ML-r2SCAN meta-GGA gives TeSe (space group P42/m) (remark: without LO-TO splitting) a highest Γ-point phonon frequency of 195 cm⁻¹.